Machine-learning estimates for known or invented materials:

compound  method  remark  valence band offset ΔE$_v$ (positive if lower in CaSnO$_3$) [eV]
junction between lanthanum scandate and calcium stannate, strained to CaHfO$_3$ (001)  an ML model of a dielectric-dependent hybrid + spin-orbit coupling  this method failed a lab check  0.83